PbSnTe$_{2}$ (P4/mmm), Cd interstitial (Cd$_{\mathrm{i}}$) / an ML model of the study of a defect (r2SCAN+rVV10, against HSE06's band edges) (remark: further charges may be stable) / defect's formation energy in mid-gap, under the growth that favours it: 1.74 eV
In$_{5}$SnSb$_{3}$Te (P1), H interstitial (H$_{\mathrm{i}}$) / an ML model of the study of a defect (r2SCAN+rVV10, against HSE06's band edges) (remark: further charges may be stable) / defect's formation energy in mid-gap, under the growth that favours it: 1.37 eV
ordered ZnSe$_{0.5}$S$_{0.5}$ (P$\bar{4}$m2), substitutional Li on the Zn site (LiZn), growth conditions giving the lowest defect formation energy / ML-r2SCAN with HSE06 band edges (remark: further charges may be stable) / formation energy with Fermi level in mid gap: -0.09 eV
Li2PbSiO4 (P3121), W on Si's site, in the growth that favours it most / ML-r2SCAN with HSE06 band edges (remark: further charges may be stable) / formation energy with Fermi level in mid gap: 1.59 eV
SrTaF7 (Pa-3), La on Sr's site, in the growth that favours it most / ML-r2SCAN with HSE06 band edges (remark: further charges may be stable) / formation energy with Fermi level in mid gap: -2.18 eV
C$_{12}$H$_{10}$CuN$_{4}$O$_{4}$ (P2$_{1}$/c), N on the H site (NH), growth conditions giving the lowest defect formation energy / ML-r2SCAN with HSE06 band edges (remark: further charges may be stable) / formation energy with Fermi level in mid gap: 0.72 eV
Sn$_{7}$TiO$_{16}$ (Immm), missing Ti atom (VTi), growth conditions giving the lowest defect formation energy / ML-r2SCAN with HSE06 band edges (remark: further charges may be stable) / formation energy with Fermi level in mid gap: 8.31 eV
Fe(BC$_{4}$N$_{4}$)$_{2}$·2H$_{2}$O (I$\bar{4}$2d), missing O atom (VO), growth conditions giving the lowest defect formation energy / ML-r2SCAN+rVV10 with HSE06 band edges (remark: further charges may be stable) / formation energy with Fermi level in mid gap: 2.24 eV
IrSiS (P2$_{1}$/c), substitutional I on the S site (IS), growth conditions giving the lowest defect formation energy / ML-r2SCAN with HSE06 band edges (remark: further charges may be stable) / formation energy with Fermi level in mid gap: 2.75 eV
Sc$_{2}$Se$_{3}$ (Fddd), substitutional Hf on the Sc site (HfSc) / an ML model of the study of a defect (r2SCAN, against HSE06's band edges) (remark: further charges may be stable) / defect's formation energy in mid-gap, under the growth that favours it: -0.65 eV
SbPSeS2 (P21/c), Sb vacancy, in the growth that favours it most / ML-r2SCAN+rVV10 with HSE06 band edges (remark: further charges may be stable) / formation energy with Fermi level in mid gap: 0.93 eV
AgCu$_{2}$PS$_{4}$ (Pmn2$_{1}$), substitutional N on the S site (NS), growth conditions giving the lowest defect formation energy / ML-r2SCAN with HSE06 band edges (remark: further charges may be stable) / formation energy with Fermi level in mid gap: 1.49 eV
Ba$_{2}$Mg$_{4}$In$_{3}$F$_{21}$ (Pna2$_{1}$), substitutional O on the F site (OF), growth conditions giving the lowest defect formation energy / ML-r2SCAN with HSE06 band edges (remark: further charges may be stable) / formation energy with Fermi level in mid gap: 1.81 eV
NaSiBO$_{4}$ (I$\bar{4}$), substitutional Al on the B site (AlB), growth conditions giving the lowest defect formation energy / ML-r2SCAN with HSE06 band edges (remark: further charges may be stable) / formation energy with Fermi level in mid gap: 0.48 eV
AlTe (C2/m), substitutional F on the Te site (FTe) / an ML model of the study of a defect (r2SCAN+rVV10, against HSE06's band edges) (remark: further charges may be stable) / defect's formation energy in mid-gap, under the growth that favours it: 1.95 eV
Ga$_{2}$TeSe$_{2}$ (I4$_{1}$md), B interstitial (B$_{\mathrm{i}}$), growth conditions giving the lowest defect formation energy / ML-r2SCAN+rVV10 with HSE06 band edges (remark: further charges may be stable) / formation energy with Fermi level in mid gap: 3.21 eV
SnPb2O5 (Pmn21), Fe on Sn's site, in the growth that favours it most / ML-r2SCAN with HSE06 band edges (remark: further charges may be stable) / formation energy with Fermi level in mid gap: 0.91 eV
LaSe2 (P21/c), S on Se's site, in the growth that favours it most / ML-r2SCAN+rVV10 with HSE06 band edges (remark: further charges may be stable) / formation energy with Fermi level in mid gap: 0.03 eV
FeTaO$_{4}$ (P$\bar{1}$), native O interstitial (O$_{\mathrm{i}}$), growth conditions giving the lowest defect formation energy / ML-r2SCAN with HSE06 band edges (remark: further charges may be stable) / formation energy with Fermi level in mid gap: 2.70 eV
AlCr$_{5}$S$_{8}$ (P$\bar{6}$2m), substitutional Dy on the Al site (DyAl), growth conditions giving the lowest defect formation energy / ML-r2SCAN+rVV10 with HSE06 band edges (remark: further charges may be stable) / formation energy with Fermi level in mid gap: 1.15 eV
La$_{3}$CuSiSe$_{7}$ (P6$_{3}$), H interstitial (H$_{\mathrm{i}}$), growth conditions giving the lowest defect formation energy / ML-r2SCAN+rVV10 with HSE06 band edges (remark: further charges may be stable) / formation energy with Fermi level in mid gap: 1.67 eV
Zn$_{2}$SiO$_{4}$ phase II, H interstitial (H$_{\mathrm{i}}$) / an ML model of the study of a defect (r2SCAN, against HSE06's band edges, with one trapped carrier's self-interaction removed) (remark: further charges may be stable) / defect's formation energy in mid-gap, under the growth that favours it: 0.49 eV
WMoSe4 (P-6m2), Nb on W's site, in the growth that favours it most / ML-r2SCAN+rVV10 with HSE06 band edges (remark: further charges may be stable) / formation energy with Fermi level in mid gap: -0.34 eV
ZnAlSbTe (R3m), substitutional Si on the Al site (SiAl), growth conditions giving the lowest defect formation energy / ML-r2SCAN+rVV10 with HSE06 band edges (remark: further charges may be stable) / formation energy with Fermi level in mid gap: 1.08 eV
BiTaO4 (Pnna), interstitial Na / an ML model of the study of a defect (r2SCAN, against HSE06's band edges) (remark: further charges may be stable) / defect's formation energy in mid-gap, under the growth that favours it: 1.35 eV
Bi3In5Se12 (C2/m), O on Bi's site, in the growth that favours it most / ML-r2SCAN with HSE06 band edges (remark: further charges may be stable) / formation energy with Fermi level in mid gap: 1.59 eV
Hg2CdZnS4 (I-42m), interstitial H, in the growth that favours it most / ML-r2SCAN with HSE06 band edges (remark: further charges may be stable) / formation energy with Fermi level in mid gap: 0.73 eV
SrMoO$_{4}$ (P2/c), substitutional Cl on the O site (ClO), growth conditions giving the lowest defect formation energy / ML-r2SCAN with HSE06 band edges (remark: further charges may be stable) / formation energy with Fermi level in mid gap: 0.91 eV
SnNb$_{2}$S$_{6}$ (C2/c), missing Sn atom (VSn), growth conditions giving the lowest defect formation energy / ML-r2SCAN with HSE06 band edges (remark: further charges may be stable) / formation energy with Fermi level in mid gap: 1.12 eV
Sr5In2As6 (Pbam), interstitial Cu / an ML model of the study of a defect (r2SCAN, against HSE06's band edges) (remark: further charges may be stable) / defect's formation energy in mid-gap, under the growth that favours it: 1.01 eV
AgNdSe$_{2}$ (R$\bar{3}$m), substitutional S on the Se site (SSe) / an ML model of the study of a defect (r2SCAN+rVV10, against HSE06's band edges, with one trapped carrier's self-interaction removed) (remark: further charges may be stable) / defect's formation energy in mid-gap, under the growth that favours it: 0.36 eV
BaLa$_{2}$ZnS$_{5}$ (I4/mcm), substitutional Al on the Zn site (AlZn), growth conditions giving the lowest defect formation energy / ML-r2SCAN with HSE06 band edges (remark: further charges may be stable) / formation energy with Fermi level in mid gap: -0.73 eV